# Predictions of a model fitted to DFT

According to ML-r2SCAN meta-GGA, Li3Zn4NbS8 (space group P-4) has a shear modulus of 19.6 GPa.